Task: estimate the ML-r2SCAN result for Li2BeCdSi2P7 (C2/c).
Answer: r2SCAN gap without the coupling 1.01 eV

Task: estimate the ML-r2SCAN result for ZrPa3SnI4Br9O (P3m1).
Answer: r2SCAN gap without the coupling 0.61 eV

Task: estimate the ML-r2SCAN result for C4H5KO6 (P21, No. 4).
Answer: r2SCAN gap without the coupling 5.09 eV

Q: What does ML-r2SCAN give for RbTaNb2O8 (P1, No. 1)?
A: The r2SCAN gap without the coupling is 3.25 eV.

Task: estimate the ML-r2SCAN result for SrLa2O4 (C2/c, No. 15).
Answer: r2SCAN gap without the coupling 4.06 eV

Task: estimate the ML-r2SCAN result for LiLuHfTl2Cl8 (P222, No. 16).
Answer: r2SCAN gap without the coupling 2.09 eV

Q: What does ML-r2SCAN give for ordered Cs1.5Rb1.5TiOF5 (I4mm, No. 107)?
A: The r2SCAN gap without the coupling is 4.15 eV.

Q: What does ML-r2SCAN give for Ca3MoAs2O9 (P21/c, No. 14)?
A: The r2SCAN gap without the coupling is 2.15 eV.

Q: What does ML-r2SCAN give for Na2Ti4O9 (P-1)?
A: The r2SCAN gap without the coupling is 3.63 eV.

Q: What does ML-r2SCAN give for La6In2SiSe14 (P3, No. 143)?
A: The r2SCAN gap without the coupling is 1.88 eV.

Q: What does ML-r2SCAN give for LiH2SeCl (Pmma, No. 51)?
A: The r2SCAN gap without the coupling is 4.12 eV.

Q: What does ML-r2SCAN give for LaAgPF (P4/nmm, No. 129)?
A: The r2SCAN gap without the coupling is 0.31 eV.

Task: estimate the ML-r2SCAN result for Ca2La3H3F10 (P-1, No. 2).
Answer: r2SCAN gap without the coupling 5.17 eV

Task: estimate the ML-r2SCAN result for K2Tl3ThSe6 (C2/m, No. 12).
Answer: r2SCAN gap without the coupling 0.88 eV

Task: estimate the ML-r2SCAN result for RbLaSe3 (P1, No. 1).
Answer: r2SCAN gap without the coupling 1.37 eV

Task: estimate the ML-r2SCAN result for C22H24CuN14O6 (P-1, No. 2).
Answer: r2SCAN gap without the coupling 1.94 eV